| formula | symmetry | method | remark | predicted band-gap energy [eV] |
|---|---|---|---|---|
| Cs3 S3 Si1 | C2/m | an ML model of an optimally tuned hybrid with spin-orbit coupling | - | 4.54 |
| Gd1 In2 O6 Y1 | P31m | ML-HSE06 | - | 3.62 |
| Cs7 Er7 O16 Sn1 Zn1 | P-4 | ML-HSE06 | 4f levels left out | 3.00 |
| TiGe39C40 | Pm | ML-HSE06 | - | 2.43 |
| La1 Np1 Rb2 Se4 | P2/m | ML-HSE06 | - | 1.73 |
| C11H16Cl2Ge2O2Zn | P-1 | ML-HSE06 | - | 4.71 |
| K1 Mg1 O4 Tl1 Zr1 | P21 | ML-HSE06 | - | 4.03 |
| Tb5 Te4 | C2/m | ML-HSE06 | 4f levels left out | 0.00 |
| Ac2 H1 P1 Te1 | I-4m2 | ML-HSE06 | - | 1.46 |
| Tm3InS6 | Pnnm | ML-HSE06 | 4f levels left out | 1.90 |
| Ca4 P2 Se1 | Fd-3m | ML-HSE06 | - | 2.31 |
| Si31 Ti1 | I-43m | ML-HSE06 | - | 0.99 |
| Bi2 Ge1 N4 Zn1 | P-4 | ML-HSE06 | - | 1.36 |
| C12H16O2 | P-1 | ML-HSE06 | - | 4.82 |
| Co3 N1 Pd1 | Pm-3m | ML-HSE06 | - | 0.00 |
| Cd1 F24 Mg8 Ni3 | C2/m | ML-HSE06 | - | 6.39 |